Machine-learning estimates for real and hypothetical materials (not first-principles results)

ML-r2SCAN run on titanium tantalum sulfide (Ti7TaS16) (space group #111) finished: cohesive energy = 5.12 eV/atom